# Estimates from a network trained on simulations (not first-principles results)

formula; space group; functional; absorption cross section per particle volume (C_abs/V) for a small sphere immersed in water, 400 to 700 nm [μm²/μm³]
Ca2Pd5Sb (calcium palladium antimonide); I4mm, #107; ML-r²SCAN; 21.4
In5As (indium arsenide); Cmmm, #65; ML-r²SCAN; 6.52
Sr2Au4Zn5; Immm; ML-r²SCAN; 23.7
ordered Sc3Ga0.25Al0.75; P4/mmm, #123; ML-r²SCAN; 22.2
Ba2Sr4Ag2Bi3Au; Pmma; ML-r2SCAN+rVV10; 13.2
Sc-Mg-Ag compound ScMg2Ag; I4/mmm, #139; ML-r²SCAN; 24.2
La-Ru-Pd compound La3RuPd2; P4/mmm, #123; ML-r²SCAN; 15.4
Ca-Pt-Ag-Sn compound Ca2Pt3AgSn4; P-4m2, #115; ML-r²SCAN; 30.8
Y-Ga-Ag-Sn compound Y4Ga12Ag3Sn; P-1, #2; ML-r²SCAN; 10.7
Bi-Ag-Al compound Bi2Ag5Al; Pbam, #55; ML-r²SCAN; 14.6
La-Fe-Pd compound La2FePd3; Cm, #8; ML-r²SCAN; 14.9
FeRhGe6 (iron rhodium germanide); P4/mmm, #123; ML-r²SCAN; 8.90
ScRh2Ge (scandium rhodium germanide); P4/mmm, #123; ML-r²SCAN; 12.4
Y-Sr-Mg-Rh compound YSrMgRh; R3m, #160; ML-r2SCAN+rVV10; 27.2
MnTaB2 (manganese tantalum boride); Amm2, #38; ML-r²SCAN; 13.1
Zn-Ca-Ag compound Zn3Ca3Ag4; Amm2, #38; ML-r²SCAN; 28.7
HfRhAs (hafnium rhodium arsenide); Pnma, #62; ML-r²SCAN; 10.8
Ta-Ti-Ir-Ru compound Ta4Ti6Ir6Ru; R-3m, #166; ML-r²SCAN; 9.5
SrYRh2As2 (strontium yttrium rhodium arsenide); P-3m1, #164; ML-r²SCAN; 27.5
Ag8 Au2 Ba1 In3 Zn2; Pm, #6; ML-r²SCAN; 18.1
Pd2In3Mg; R3m; ML-r²SCAN; 19.0
Sc3Rh3GeAs2; P-62m; ML-r²SCAN; 11.8
MgZn3Ge (magnesium zinc germanide); Cmcm, #63; ML-r²SCAN; 7.63
Y-Sc-Mn compound Y2ScMn6; P6/mmm, #191; ML-r²SCAN; 19.2
Al5 Ba1 Ir2 Mg1 Si3; Cmmm, #65; ML-r²SCAN; 13.2
Ca2RhIr4Ge3 (calcium rhodium iridium germanide); P-4m2, #115; ML-r²SCAN; 16.7
Zr2AuSb2 (zirconium gold antimonide); P63/mmc, #194; ML-r²SCAN; 13.0
Ca2PtAsSi2; Fmmm; ML-r²SCAN; 11.0
Fe1 Ge4 Ho4 Ir3; P4/mmm, #123; ML-r²SCAN; 14.0
Ni2Zn3Ga; P-3m1; ML-r²SCAN; 17.7
La2TiIr3As4 (lanthanum titanium iridium arsenide); P-4m2, #115; ML-r²SCAN; 13.2
Ni-Zn compound NiZn15; P-6m2, #187; ML-r²SCAN; 6.60